# Properties predicted by machine learning for known or invented materials

[ML-DFT (r2SCAN)] RePb on ZrO₂ (remark: a learned potential made the glass; this method failed a lab check): Φ_m,eff = 4.2 eV
[ML-DFT (r2SCAN)] Al (Fm-3m), dilute Hf solute: enthalpy of solution from the pure element = -1.1 eV
[an ML model of a learned potential] amorphous Si14Sb22Ge18Se33S13: mass per unit volume = 4.1 g cm⁻³
[ML-r2SCAN with HSE06 band edges] β-Ga₂O₃(100) with an Y₅Sn₃ overlayer (remark: this method failed a lab check): electron Schottky barrier = 0.1 eV
[ML-r2SCAN+rVV10] a-B₀.₆₃Hf₀.₃K₀.₀₇O₁.₅₈ (remark: a learned potential made the glass): Young's modulus = 61 GPa
[ML-DFT (r2SCAN)] Ca2RhPd (Amm2): B_0 = 59 GPa
[ML-DFT (r2SCAN)] Li₅NbO₄ (Pmmn, no. 59): predicted VBM–CBM gap = 1.2 eV
[ML-r2SCAN with HSE06's shift] a-Sb₂₃Se₃₅Te₄₂ (remark: a learned potential made the glass; this method failed a lab check): predicted optical band gap E_g from the Tauc plot = 0.7 eV
[ML-DFT (r2SCAN)] La₂RuAgN (P4/mmm, no. 123): B_0 = 103 GPa
[ML-DFT (r2SCAN)] amorphous Ti76Si24 oxynitride with 38% N (remark: a learned potential made the glass): energy of formation = -2.1 eV/atom
[ML-DFT (r2SCAN)] a-Zr₀.₅₂Si₀.₄₈O₂ (remark: a learned potential made the glass): low-frequency dielectric constant = 11
[ML-DFT (r2SCAN)] strontium pyroniobate (Sr₂Nb₂O₇) (C2/m, no. 12), (201̄)-oriented surface: γ_surf = 0.7 J/m^2
[ML-r2SCAN+rVV10] TaNi₄Al₃ (P4/mmm, no. 123): formation energy per atom = -0.5 eV/atom
[ML-r2SCAN with HSE06 band edges] ZrGa2 on GaN(0001) (remark: this method failed a lab check): electron Schottky barrier = 0.7 eV
[ML-DFT (r2SCAN)] La₃PdBa₃ (C2/m, no. 12): formation energy per atom = -0.2 eV/atom
[ML-r2SCAN+rVV10] Hf₄In₃ (202̄1) surface (P6/mmm, no. 191): work function = 4.1 eV